Predictions of a model fitted to DFT for materials that may not exist (not calculations)

With ML-hybrid DFT (HSE06), we obtain for Ca on the vanadium site in Ca2O7V2 (P-1) (remark: further charges may be stable) a (1+/0) thermodynamic transition level above the valence band edge of 1.79 eV.
Calculations on NiPTe3 (C2/m) with ML-DFT (r2SCAN) yield a mean linear CTE at 300 K of 14.0 ppm/°C.
With ML-DFT (r2SCAN), we obtain for a (111)-oriented C15 Pt2Y surface a specific surface energy of 1.64 J m-2.
With ML-r2SCAN+rVV10, we obtain for the barium (110)–ditungsten boride (101) interface (remark: this method failed a lab check) a work of separation W_sep of 2.24 J m-2.
Calculations on hexagonal silicon nitride (10-10) grown on rhombohedral barium titanate (11-20) with ML-r2SCAN+rVV10 with HSE06 band edges yield a valence band offset ΔEv (positive if lower in BaTiO3) of 1.85 eV.
With ML-DFT (r2SCAN), we obtain for ScV8Cr2GeRu4 (Cmmm) a formation enthalpy of -0.29 eV atom⁻¹.
Calculations on a (0001)-oriented CrFeGe surface (P-3m1) with ML-RPBE yield a RPBE adsorption energy of H of -0.18 eV.
With ML-hybrid DFT (HSE06), we obtain for a (10-10)-oriented Ac3InMnS7 surface (P63) (from the bulk band edges) an IP of 5.56 eV.
Calculations on SrAg3Ge (P4/nmm) with ML-DFT (r2SCAN) yield a plasma frequency of 4.42 eV.
Calculations on a (010)-oriented B4CdO7 surface (Pmn21) with an ML model of the study of adsorption in HSE06 (starting from r2SCAN's structures) yield a ΔE_ads(H2O) at the HSE06 level of -1.06 eV.
With ML-DFT (r2SCAN), we obtain for Bi3Sb (R3m) a modulus of rigidity of 16.4 GPa.
Calculations on Zr5Si3 on diamond (001) with ML-DFT (r2SCAN) yield an interfacial energy of 3.67 J m-2.
Calculations on Pm-3m FeRh(100) on R-3 CaSnO3(01-12), fit 4 with ML-r2SCAN+rVV10 (remark: this method failed a lab check) yield a work of separation W_sep of 1.92 J m-2.
With ML-DFT (r2SCAN), we obtain for TiNbRu2 (P4/mmm) a plasma frequency of 4.93 eV.
With ML-DFT (r2SCAN), we obtain for amorphous Y-Ba-Zr-O (cation ratio Y:Ba:Zr = 47:35:18) (remark: a learned potential made the glass) a static relative permittivity of 17.7.
With ML-DFT (r2SCAN), we obtain for AlIn5Nb (P-1) a formation enthalpy of -0.03 eV atom⁻¹.
Calculations on In0.1875Ga0.8125N/In0.125Ga0.875N on Al0.375Ga0.625N(10−10) with ML-HSE06 with spin–orbit coupling (remark: this method failed a lab check) yield a conduction band offset ΔEc (positive if lower in In0.1875Ga0.8125N) of 0.17 eV.
Calculations on the (101) surface of Ba4Ta2O9 (P2221) with ML-DFT (r2SCAN) yield an IP of 4.01 eV.
Calculations on AsCo2O6Ta (R-3) with ML-r2SCAN+U yield an incompressibility of 86 GPa.
Calculations on amorphous SiN0.25 (ρ = 2.592 g/cm³) with ML-r2SCAN+rVV10 (remark: a learned potential made the glass) yield a Young modulus of 144 GPa.
With ML-r2SCAN with HSE06 band edges, we obtain for substitutional Er on the In site in CaF5In (C2/c) (growth conditions most conducive to defect formation) (remark: further charges may be stable) a defect formation energy E^f for a mid-gap Fermi level of 0.09 eV.
Calculations on amorphous Zr32.1Al5.2O43.9N18.8 with ML-r2SCAN+rVV10 (remark: a learned potential made the glass) yield an energy of formation from the elements of -2.97 eV atom⁻¹.
Calculations on amorphous Si77Al17Mo6 oxide with ML-r2SCAN+rVV10 (remark: a learned potential made the glass) yield an energy of formation from the elements of -2.95 eV atom⁻¹.
With ML-r2SCAN+rVV10, we obtain for a neutral Ag vacancy in Cs2AgVS4 (Fddd) (Ag-rich) a ΔEf of 1.51 eV.
With ML-HSE06 with spin–orbit coupling, we obtain for the junction between Si1−xGex (x = 0.5) and Si1−xGex (x = 0.375) on a (001) Si0.6875Ge0.3125 substrate (remark: this method failed a lab check) a valence band offset ΔEv (positive if lower in Si0.625Ge0.375) of 0.13 eV.
With ML-DFT (r2SCAN), we obtain for GaLaO7Si2 (P21) (remark: without LO-TO splitting) a highest Γ-point phonon frequency of 1081 1/cm.
Calculations on cubic cadmium sulfide (110) with an YNiSb (100) overlayer with ML-r2SCAN+rVV10 (remark: this method failed a lab check) yield a work of separation W_sep of 1.39 J m-2.
Calculations on amorphous (Ti0.69Si0.26Hf0.05)O2 with ML-r2SCAN+rVV10 (remark: a learned potential made the glass) yield an energy of formation from the elements of -3.22 eV atom⁻¹.
Calculations on BaGePd3 (Cmcm) with ML-DFT (r2SCAN) yield a predicted band gap of 0.00 eV.
Calculations on P-3m1 Ta2C(01-11) on Fm-3m GeTe(110) with ML-r2SCAN+rVV10 with HSE06 band edges (remark: this method failed a lab check) yield an electron Schottky barrier of 0.27 eV.
With ML-r2SCAN+rVV10 with HSE06 band edges, we obtain for RuAl(110) on HfSiO4(101) (zircon structure) an electron Schottky barrier of 3.52 eV.
With ML-HSE06 with spin–orbit coupling, we obtain for the junction between In0.1875Ga0.8125As0.6875Sb0.3125 and In0.625Al0.3125Ga0.0625As0.6875P0.3125 on a (001) InAs substrate (remark: this method failed a lab check) a conduction band offset ΔEc (positive if lower in In0.1875Ga0.8125As0.6875Sb0.3125) of 0.26 eV.